crystal	symmetry	system	functional	remark	defect's formation energy in mid-gap, under the growth that favours it [eV]
SiO₂	C2/c	point defect Hᵢ	an ML model of the study of a defect (r2SCAN, against HSE06's band edges)	further charges may be stable	1.98